Estimates for ideal, clean interfaces

| compound | theory | remark | work of separation [J/m²] |
|---|---|---|---|
| Ta₂C(0001) [P3̄m1] covered by ZrTe₂(0001) [P3̄m1] | ML-r²SCAN+rVV10 | - | 1.54 |
| MgPd(100) [Pm3̄m] covered by Ti₃B₄(001) [Immm] | ML-r²SCAN+rVV10 | - | 4.57 |
| Cr₂AlC(0001) [P6₃/mmc] covered by Co₂MnSi(111) [Fm3̄m] | ML-r²SCAN+rVV10 | - | 5.19 |
| AgGaTe₂(110) [I4̄2d] covered by CdSe(110) [F4̄3m] | ML-r²SCAN+rVV10 | - | 0.85 |
| Mo₂B(101) [I4/mcm] covered by LaMg₃(110) [Fm3̄m] | ML-r²SCAN+rVV10 | - | 2.92 |
| TaSi₂(101̄0) [P6₄22] covered by Zr₅Si₃(101̄0) [P6₃/mcm] | ML-r²SCAN+rVV10 | - | 4.12 |
| CaTi₂O₄(021) [Cmcm] covered by Lu(101̄0) [P6₃/mmc] | ML-r²SCAN+rVV10 | - | 3.37 |
| CuAlSe₂(101) [I4̄2d] covered by Mg(0001) [P6₃/mmc] | ML-r²SCAN+rVV10 | this method failed a lab check: work of separation | 0.78 |